Approximate values from a learned model for materials that may not exist (not simulated directly)

Formula, Symmetry, Theory, Formation energy from the elements [eV/atom]
Cd2BeSe3, "Imm2, orthorhombic", ML-r2SCAN, -0.78
Pr7C3Br10, "P-1, triclinic", ML-r2SCAN+rVV10, -1.70
Ga3Si4Ge6Pt3Rh2, "P3m1, trigonal", ML-r2SCAN, -0.35
Ni4BiS8, F-43m, ML-r2SCAN, -0.34
(C4H4As2)(C4H4O4), "P-1, triclinic", ML-r2SCAN+rVV10, -0.36
LiY2CsSe4, "P21/c, monoclinic", ML-r2SCAN, -1.99
LiCuSnHgSb2Te5, "Pm, monoclinic", ML-r2SCANh, -0.30
ReCo3, "Pm-3n, cubic", ML-PBEsol, 0.02